Machine-learning estimates, not calculations

TaRu (111) grown on TaC (100) | ML-estimated r²SCAN+rVV10 | work of separation 3.3 J/m²